Surrogate-model predictions

crystal; space group; system; method; remark; result
monoclinic hafnium(IV) oxide; -; oxygen–magnesium complex (O_i–Mg_Hf); estimated HSE06 hybrid DFT; -; binding energy of the complex (EF at the CBM, positive = bound) -0.52 eV
zinc-blende InP; F-43m; As on In's site next to O on P's site; ML-estimated HSE06 hybrid DFT; -; binding energy of the complex (As_In^0 + O_P^0 + e⁻ → (As_In-O_P)^-1, positive = bound) 1.22 eV
4H-carborundum; -; hydrogen–tellurium complex (H_i–Te_Si); ML-predicted HSE06 hybrid DFT; -; binding energy of the complex (Te_Si^+2 + H_i^+1 → (Te_Si-H_i)^+3, positive = bound) -0.81 eV
HfSiO4; I41/amd; In on Si's site next to interstitial Mn; ML-predicted HSE06 hybrid DFT; -; binding energy of the complex (EF at the VBM, positive = bound) 1.2 eV
corundum (aluminum(III) oxide); -; vanadium interstitial paired with aluminum-site iron; ML-estimated HSE06 hybrid DFT; -; binding energy of the complex (Fe_Al^-1 + vanadium_i^+1 → (Fe_Al-vanadium_i)^0, positive = bound) 1.6 eV
cubic diindium trioxide; -; silicon–calcium complex (SiIn–CaIn); ML-predicted HSE06 hybrid DFT; shallow levels aren't counted; donor level (+1/0) above Ev 0.7 eV
hexagonal lanthanum sesquioxide; P-3m1, no. 164; vacancy–boron complex (VLa–BLa); estimated HSE06 hybrid DFT; -; binding energy of the complex (B_La^-2 + V_La^-3 → (B_La-V_La)^-5, positive = bound) -0.25 eV
β-Ga2O3; C2/m; C on O's site next to Ge on Ga's site; ML-HSE06 hybrid DFT; shallow levels aren't counted; donor level (+1/0) below Ec 1.04 eV